- a-As-Sb-Si (19 at.% Sb and 12 at.% Si, balance As): ML-r²SCAN+D3 (remark: a learned potential made the glass) estimated gap without tail states 1.29 eV
- a-Ti-Nb-Bi-Si-O (cation ratio Ti:Nb:Bi:Si = 62:18:16:4): ML-r²SCAN+rVV10 (remark: a learned potential made the glass) energy of formation from the elements -2.95 eV per atom
- Pm-3m Ba3SnO(110) on Pmc21 AlInN2(110) [wurtzite (10-10)]: ML-r²SCAN+rVV10 with HSE06 band edges (remark: this method failed a lab check) Schottky barrier to the conduction band 0.34 eV
- perovskite ErScO3, Rh on the O site: ML-HSE06 (remark: further charges may be stable; 4f levels left out) (1-/0) defect level above the top of the valence band 3.28 eV
- tetragonal LiAgGa2S4 (I-4, no. 82), Ga interstitial: an ML model of the study of a defect (r²SCAN+rVV10, against HSE06's band edges) (remark: further charges may be stable) defect formation energy at mid-gap under the most favorable growth conditions 2.75 eV
- tetragonal Bi4Cu4O4Cr5 (I4/mmm, no. 139), (1 1 4)-oriented surface: ML-r²SCAN+rVV10 work function Φ 4.10 eV
- MgScAlO4 (R3m): ML-DD-r²SCANH with spin-orbit coupling estimated band-gap energy 7.65 eV
- tetragonal BaBiSe2F (P4/nmm, no. 129): ML-r²SCAN+rVV10 hole effective mass 0.37 m_e
- monoclinic Sr8B7O2N11S4 (C2/c, no. 15), missing S atom: ML-r²SCAN with HSE06 band edges (remark: further charges may be stable) (1-/0) defect level above the top of the valence band 3.02 eV
- monoclinic Cs2PuB2O7 (C2/c, no. 15): ML-HSE06 static k value 7.6
- In0.9375Ga0.0625As0.25P0.75/In0.25Al0.75As on InP(001): ML-HSE06 + spin-orbit coupling (remark: this method failed a lab check) CBO (In0.25Al0.75As relative to In0.9375Ga0.0625As0.25P0.75) 0.64 eV
- Ag2Al2Te3Se (C2), Mg on Al's site, in the growth that favours it most: ML-r²SCAN+rVV10 with HSE06 band edges (remark: further charges may be stable) defect formation energy at mid-gap 0.33 eV